Al12GaZn6 (space group No. 148)
functional: ML-r²SCAN
Drude plasma energy (maximum over directions): 8.95 eV